A fitted model's guesses for real and hypothetical materials.

We ran ML-r²SCAN on the Ni-Cu-Zn compound Ni5Cu5Zn2 (#12) and found that its real part of the relative permittivity at 633 nm is -8.5.
We ran ML-r²SCAN on the Ta-V-Fe-Ni compound Ta16V3Fe12Ni (#166) and found that its real part of the relative permittivity at 633 nm is 1.4.
We ran ML-r²SCAN on zinc carbide (ZnC) (#164) and found that its real part of the relative permittivity at 633 nm is 1.6.
When the Ca-Rh-Au compound Ca2RhAu (#194) is calculated with ML-r²SCAN, the real part of the relative permittivity at 633 nm is -1.8.
When the Pd-Au-In compound Pd5Au6In (#65) is calculated with ML-r²SCAN, the real part of the relative permittivity at 633 nm is -7.8.
When the La-Mg-Sc-Al compound LaMg17Sc6Al4 (#212) is calculated with ML-r²SCAN, the real part of the relative permittivity at 633 nm is -10.9.
We ran ML-r²SCAN on Gd2MgNbAl5V (#162) and found that its real part of the relative permittivity at 633 nm is 2.5.
When the Nb-Fe-Pt compound NbFe4Pt5 (#123) is calculated with ML-r²SCAN, the real part of the relative permittivity at 633 nm is -4.4.
When the Cu-Ru-Pd-Al compound CuRuPdAl (#216) is calculated with ML-r²SCAN, the real part of the relative permittivity at 633 nm is -3.1.
When Ba3Zr4Ta3Zn2Ga2 (R3m) is calculated with ML-r²SCAN, the real part of the relative permittivity at 633 nm is 1.3.
We ran ML-r²SCAN on titanium magnesium oxide (Ti3MgO) (#63) and found that its real part of the relative permittivity at 633 nm is -0.3.
We ran ML-r²SCAN on holmium tungsten silicide (HoWSi3) (#65) and found that its real part of the relative permittivity at 633 nm is 7.1.